Properties predicted by machine learning for possibly hypothetical materials (not calculations):

According to ML-r²SCAN, Ca5AgSn4 in Fm-3m, no. 225 has a shear modulus of elasticity of 22 GPa.

According to ML-r2SCAN+rVV10, NaNbTe2 in P6_3/mmc, no. 194 has a shear modulus of elasticity of 34 GPa.